Estimates for ideal, clean interfaces

{"compound": "cubic FeRh(100) on tetragonal TaO2(110)", "method": "ML-predicted r²SCAN+rVV10", "interface separation energy [J/m2]": 2.6}
{"compound": "tetragonal ZnSnAs2(110) on rhombohedral Ba2NF(10-14)", "method": "ML-predicted r²SCAN+rVV10", "interface separation energy [J/m2]": 0.9}